Estimates, from a fitted model

Columns: ML-estimated static relative permittivity; ML-estimated modulus of rigidity [GPa]
Ca2MgMoSe6, 13.9 18.8
Ba2CdC2O7, 10.5 28.3
Ba2Yb0.92Ho0.08NbCe0.018O6.04, 34.6 72
TbZn2O5, 13.5 52
TaTlB2O6, 15.4 30.8
MgSnP2, 10.8 28.4
RbNa2H4Br3O2 (C2/c), 6.1 8.1
Li3GdV2O8, 10.4 37.9